{"compound": "Cd3Zn12MnSe16(411) surface", "space_group": "I-43m", "method": "ML-r2SCAN+D4", "E_surf [J/m2]": 0.6}
{"compound": "amorphous Ti58Si42 oxynitride with 29% N", "method": "ML-r²SCAN", "remark": "a learned potential made the glass", "predicted electronic band gap taking tail states into account [eV]": 2.0}
{"compound": "CuZn2GaTe4", "space_group": "I-42m", "system": "Zn on Ga's site, in the growth that favours it most", "method": "ML-r2SCAN+rVV10 with HSE06 band edges", "remark": "further charges may be stable", "E_form (E_F at midgap) [eV]": -0.2}
{"compound": "Ag4BeSi2S7", "space_group": "Cc", "system": "(010) surface", "method": "ML-r²SCAN", "E_surf [J/m2]": 0.4}
{"compound": "SnSi3(101) surface", "space_group": "P21/m", "method": "ML-r2SCAN+rVV10", "E_surf [J/m2]": 1.1}
{"compound": "MgBeSn2P4", "space_group": "I-4", "system": "Eu on the Sn site (Eu_Sn)", "method": "ML-HSE06", "remark": "further charges may be stable", "(0/-1) thermodynamic transition level above the valence band edge [eV]": 0.6}
{"compound": "I-42d AgInTe2(110) contacted by Fm-3m Au(111)", "method": "ML-r2SCAN+rVV10 with HSE06 band edges", "remark": "this method failed a lab check", "n-type Schottky barrier [eV]": 0.2}
{"compound": "single-layer Sb2Te3 contacted by ZrSiTe", "method": "ML-r2SCAN+rVV10", "unrelaxed separation energy per unit area [J/m2]": 0.3}
{"compound": "Pt(111) on HfN(001) (rock salt structure)", "method": "ML-r2SCAN+rVV10", "remark": "this method failed a lab check", "ideal work of separation (W_sep) [J/m2]": 4.5}
{"compound": "YRhZn3(10-1) surface", "space_group": "P21/m", "method": "ML-RPBE", "RPBE adsorption energy of C [eV]": 2.7}
{"compound": "Y2Hf3Zn3", "space_group": "I-43m", "method": "ML-r²SCAN", "electrical resistivity at 300 K [μΩ-cm]": 109}
{"compound": "CaZrxGe1−xO3 (x = 0.5)–PbSnO3 heterointerface (substrate: NdScO3(001))", "method": "an ML model of a dielectric-dependent hybrid + spin-orbit coupling", "remark": "this method failed a lab check", "CBM of PbSnO3 relative to CaZr0.5Ge0.5O3 [eV]": -2.2}
{"compound": "ZrGa3(112) surface", "space_group": "I4/mmm", "method": "ML-LDA", "E_surf [J/m2]": 1.5}
{"compound": "Ni with Sr in solid solution (750 K)", "method": "ML-r²SCAN", "free energy of solute segregation to grain boundaries [eV]": -2.2}
{"compound": "K4Ta2S11", "space_group": "P-1", "method": "ML-r2SCAN+rVV10", "remark": "without LO-TO splitting", "ω_max(Γ) [cm^-1]": 518}
{"compound": "MoVFe(101) surface", "space_group": "P4/nmm", "method": "ML-r²SCAN", "vacuum work function [eV]": 3.9}